# Surrogate-model predictions for materials that may not exist (not calculations)

When the a-HfSiO₄/CuZn interface is calculated with ML-r²SCAN (remark: a learned potential made the glass; this method failed a lab check), the effective workfunction Φ_eff is 4.15 eV.